{"compound": "3C-Ag", "system": "dilute solid solution of indium", "method": "ML-r²SCAN", "solution enthalpy referenced to the pure solute element [eV]": -0.3}
{"compound": "junction between InAs and In0.0625Al0.25Ga0.6875Sb, (001) orientation, at the in-plane lattice constant of GaSb", "method": "ML-HSE06 with spin–orbit coupling", "remark": "this method failed a lab check", "VBM of the first layer relative to the second layer [eV]": -0.5}
{"compound": "Fm-3m LaMg3(100)/P3121 GeO2(10-11)", "method": "ML-r2SCAN+rVV10 with HSE06 band edges", "remark": "this method failed a lab check", "barrier height ΦBn [eV]": 0.0}
{"compound": "crystalline Hf3MoN4 gate electrode on a-HfO2", "method": "ML-r²SCAN", "remark": "a learned potential made the glass", "unrelaxed W_sep [J/m2]": 2.4}
{"compound": "a-Ag5Ge26Te69", "method": "ML-r2SCAN with HSE06's shift", "remark": "a learned potential made the glass; this method failed a lab check", "predicted optical band gap (Tauc) [eV]": 0.4}
{"compound": "In3GaSb4", "space_group": "I-42m", "system": "at 300 K", "method": "ML-r2SCAN+rVV10", "isotopically pure lattice thermal conductivity [W/m-K]": 12}
{"compound": "BaF4K2 (1 1 -1)", "space_group": "P21/c, no. 14", "system": "from the bulk band edges", "method": "ML-HSE", "ionization potential [eV]": 7.7}
{"compound": "Hf3Ti3Fe5Co5P8", "space_group": "Amm2", "system": "(010) surface", "method": "ML-RPBE", "Ead of S using RPBE [eV]": -2.5}
{"compound": "Nb4AlGaSb2Rh4", "space_group": "Cmc21", "method": "ML-r²SCAN", "static dielectric constant": 30}
{"compound": "kesterite-type Cu2S4SnZn", "system": "Hf in an interstitial position (Hf_{i})", "method": "ML-DD-RSH-CAM", "remark": "further charges may be stable", "(1+/0) donor level above the valence band [eV]": 1.7}
{"compound": "CaNb4O11", "space_group": "P6322, no. 182", "method": "ML-r²SCAN", "high-frequency dielectric constant": 5.6}
{"compound": "Fm-3m Mg2Ge(111) on F-43m AlP(111)B, fit 3", "method": "ML-r2SCAN+rVV10 with HSE06 band edges", "VBM of the film relative to the substrate [eV]": 1.2}
{"compound": "CaMnS4Si", "space_group": "I-4, no. 82", "system": "interchange of one Si atom and one Ca atom, charge: 0", "method": "ML-r2SCAN+rVV10", "formation energy of a close antisite pair [eV]": 3.0}
{"compound": "KPS4Sn", "space_group": "P21/c, no. 14", "system": "N incorporated on the S sublattice (NS), in the growth that favours it most", "method": "ML-r2SCAN with HSE06 band edges", "remark": "further charges may be stable", "defect formation energy at mid-gap [eV]": 1.4}
{"compound": "Cr3Fe10Rh5V2", "space_group": "Pm-3n, no. 223", "method": "ML-r²SCAN", "formation energy per atom [eV/atom]": -0.1}
{"compound": "ZrSiSe–ML BiOI interface", "method": "ML-r2SCAN+rVV10", "unrelaxed work of adhesion [J/m2]": 0.2}